C4H8O2S2 (P21/c); ML-GW (G0W0@r²SCAN); estimated electronic band gap: 7.28 eV
BaZnOSe (P3m1); ML-DD-r²SCANH with spin-orbit coupling; estimated electronic band gap: 3.64 eV
sodium indium plutonium bromide (NaInPuBr6) (P-31c); ML-HSE06; estimated electronic band gap: 0.86 eV
lithium europium germanide (LiEuGe) (P63mc); ML-HSE06; estimated electronic band gap: 0.00 eV
lanthanum heptatantalate (P-6c2); ML-HSE06; estimated electronic band gap: 4.72 eV
rubidium lanthanum plutonium selenide (Rb3La2PuSe6) (C2/m); ML-HSE06; estimated electronic band gap: 2.60 eV
KYTi2O6 (P21/m); ML-DD-r²SCANH; estimated electronic band gap: 5.49 eV
lead calcium zirconium oxide (Pb15CaZr16O48) (Imm2); ML-HSE06; estimated electronic band gap: 3.85 eV